Machine-learning estimates, not calculations

ML-predicted r²SCAN+rVV10 run on Fm-3m K2SnCl6(100)/R-3m BaSiF6(10-10) interface finished: W_sep = 0.49 J m⁻²
ML-predicted r²SCAN+rVV10 run on P6_3/mmc TiSe(10-10)/Pm-3m LaAlO3(100) interface (remark: this method failed a lab check: work of separation) finished: W_sep = 1.37 J m⁻²
ML-predicted r²SCAN+rVV10 run on Fm-3m Ir(100)/Fm-3m ThP(100) interface finished: W_sep = 4.09 J m⁻²
ML-predicted r²SCAN+rVV10 run on Im-3m K(100)/I4_1/a SrWO4(001) interface (remark: this method failed a lab check: work of separation) finished: W_sep = 0.42 J m⁻²
ML-predicted r²SCAN+rVV10 run on P4/mmm CoPt(001)/P6_3/mmc SrCuAs(10-10) interface (remark: this method failed a lab check: work of separation) finished: W_sep = 2.14 J m⁻²
ML-predicted r²SCAN+rVV10 run on P4/nmm LaCuOS(102)/R3c BiFeO3(11-20) interface finished: W_sep = 1.26 J m⁻²
ML-predicted r²SCAN+rVV10 run on P-62m TaN(10-11)/I4_1/amd ScVO4(100) interface (remark: this method failed a lab check: work of separation) finished: W_sep = 1.75 J m⁻²
ML-predicted r²SCAN+rVV10 run on P6_3mc GaN(10-10)/F-43m InAs(100) interface finished: W_sep = 1.04 J m⁻²